ML estimates for possibly hypothetical materials (not simulated directly).

a-C<sub>0.93</sub>H<sub>0.07</sub> (mass density 2.555 g cm⁻³) was studied in ML-r2SCAN+rVV10 (remark: a learned potential made the glass), where its ΔE<sub>form</sub> equals 0.6 eV per atom.
a-Se<sub>54</sub>Ta<sub>3</sub>Te<sub>43</sub> was studied in ML-r2SCAN+rVV10 (remark: a learned potential made the glass), where its ΔE<sub>form</sub> equals 0.1 eV per atom.
a-Hf<sub>0.54</sub>Zr<sub>0.46</sub>O<sub>x</sub>N<sub>y</sub> (N/(N+O) = 0.1) was studied in ML-r2SCAN+rVV10 (remark: a learned potential made the glass), where its ΔE<sub>form</sub> equals -3.5 eV per atom.
a-As<sub>35</sub>S<sub>16</sub>Si<sub>26</sub>Te<sub>23</sub> was studied in ML-r2SCAN+rVV10 (remark: a learned potential made the glass), where its ΔE<sub>form</sub> equals -0.1 eV per atom.